compound	space group	method	remark	result
Al3AsTe3	Cm	ML-r²SCAN	-	predicted band gap 0.9 eV
VSe2 contact to single-layer BiOI	-	ML-r2SCAN+rVV10	-	unrelaxed work of separation 0.2 J/m²
Ta4WC5(112) surface	I4/m	ML-GGA-PBEsol	-	work function 3.9 eV
Si0.71875Ge0.28125/Si0.21875Ge0.78125 on Si0.25Ge0.75(001)	-	ML-HSE06+SOC	this method failed a lab check	electron barrier from the first layer into the second 0.5 eV
orthorhombic Nb2B3(010) on body-centered cubic Nb(110)	-	ML-r2SCAN+rVV10	this method failed a lab check	work of separation 4.6 J/m²
NiAuIn	P-3m1	ML-r²SCAN	-	predicted band gap 0.0 eV
Co8MnS8	Fm-3m	ML-r²SCAN	-	phonon-limited resistivity at 300 K 44 μΩ cm
Sr9Hg2Te9	I4/mmm	ML-r²SCAN	-	electronic permittivity by r2SCAN 6.4